Estimates, from a fitted model

# ML-estimated stiffness coefficient C11 [GPa]; ML-estimated thermal conductivity λ [W m⁻¹ K⁻¹]; ML-estimated Young modulus [gigapascals]
Zr4GaCo 160, 7.2, 110
Cu2Rh 230, 77, 170
GdSb12Ru4 180, 2.56, 130
Na2BaSnF8 65, 1.53, 47
KLiSeO4 50, 1.61, 38
Zn3Si3Al2O12 290, 3.86, 230
Na0.99Li0.01 7.9, 136, 4.6
Pt0.13Os0.87 683, 66, 593
K3LiCr2O8 52, 1.76, 35
In0.85Si0.15P 110, 7.0, 90
Cs4LiPbI7 19, 0.266, 14
Hf0.99Zr0.01N1.33 430, 4.49, 330
KI0.98Br0.02 (Pm-3m, No. 221) 28, 2.08, 15
Y4V3AgS14 90, 1.20, 67
Co2Au3 230, 43.4, 130
C0.99B0.01 1000, 1305, 1100